Wherever a method is named below, the value is a machine-learned estimate of what it would give, not a calculation or measurement. Some random noise has been added.

Our surrogate HSE06 estimate of the incremental binding energy (separate cluster and interstitial minus the combined complex, all neutral) for the Co_i defect bound to a complex of one vacancy and one P on adjoining lattice sites in silicon is 3.88 eV.
With the surrogate HSE06 functional, the complex binding energy (sum of the two neutral formation energies minus that of the neutral pair) for a defect pair in SiGe, ordered as zinc blende (the real alloy is random) with substitutional Mg on the Si site next to the Br-on-Ge substitution works out to about 2.77 eV.
Surrogate r2SCAN puts the interfacial work of separation for the Ce(001)/C40-type TaSi2(10-11) interface after the addition of F at 1.50 monolayer coverage (remark: not checked against measurements) at 1.68 J/m².
In this work, the pairwise binding energy for the V_S defect and the Fe_Mo substitutional defect in adjacent positions in the monolayer MoS2 lattice (remark: all defects neutral) at the surrogate HSE06 level is 2.5 eV.
With surrogate r2SCAN, the work of separation (relaxed separated slabs minus the joined interface, per unit area, with the impurity on its preferred side) for the RuAl(110)/bixbyite-type In2O3(110) boundary decorated with Cl at a coverage of 0.42 ML (remark: not checked against measurements) is 0.18 J/m2.
This section concerns a single Hf interstitial as a nearest neighbour of the Cu_Si substitutional defect in Si, whose binding energy (drop in energy from two distant neutral defects to one neutral pair) in surrogate HSE06 is about 2.3 eV.
The binding energy (energy released when two neutral defects form a neutral pair) that surrogate HSE06 assigns to N at an interstitial site as a nearest neighbour of substitutional Nb on the Si site in SiGe, ordered as zinc blende (the real alloy is random) is 2.09 eV.
For one Ru atom in an interstitial position at the interface of Ag3Sn on Si(001) (remark: an idealized interface), the surrogate r2SCAN best-site segregation energy (interface minus semiconductor interior) is -1.8 eV.
We report the surrogate HSE06 neutral-pair binding energy (positive when the pair is more stable than its separate neutral parts) for an interstitial Pd atom as a nearest neighbour of a single H interstitial in GaSb (F-43m) as 1.0 eV.
This section concerns a single B atom replacing Ge at an interface site in the Ni2P (relaxed from COD 1537576)/Ge(001) stack (remark: an idealized interface), whose segregation energy (best interface site versus semiconductor bulk, negative values favour pile-up) in surrogate r2SCAN is about -0.3 eV.
With exchange and correlation described by surrogate r2SCAN, the relaxed separation energy per unit area for an overlayer of Rh(111) on corundum-type Al2O3(0001) with 0.15 ML of H at the buried interface (remark: not checked against measurements) is 0.7 J/m2.
The short answer is that the surrogate r2SCAN segregation energy per atom (most stable interface position minus a position inside the semiconductor) for the Ag interstitial placed at the amorphous Ga2O3-on-Si(001) interface (remark: an idealized interface; a learned potential made the glass) is about -1.8 eV.
For reference, the surrogate r2SCAN work of separation for Re(0001) in contact with TiO2(101) (rutile structure) across an interface containing 11.0 F atoms per square nanometre (remark: not checked against measurements) is 0.59 J/m2.
[surrogate HSE06] The binding energy (separated minus paired, all defects neutral) for As on the Si sublattice immediately neighbouring the Be-on-Si substitution in SiGe, ordered as zinc blende (the real alloy is random) is 0.85 eV.
According to surrogate r2SCAN, the relaxed film-substrate work of separation for the Ag(111)/PtCoO2(01-12) (delafossite structure) interface with 4.6e14 atoms/cm² of O (remark: not checked against measurements) equals 1.64 J/m².
In the surrogate r2SCAN+rVV10 description of a film of NiAl(110) on olivine-type BeAl2O4(100) with an amount of F equivalent to 0.19 ML at the interface (remark: this method failed a lab check: a work of adhesion's change between two substrates), the relaxed work of separation (cost per unit area of detaching the film, with the impurity on the more favourable face) is 1.5 J/m².
With surrogate HSE06, the binding energy (energy released when two neutral defects form a neutral pair) for As on the Si sublattice immediately neighbouring a single Cr interstitial in Si is 0.3 eV.
In surrogate r2SCAN, the interfacial segregation energy associated with the Sc interstitial in the interfacial region of Pd (fcc)/Si(111) (remark: an idealized interface) is about -2.16 eV.
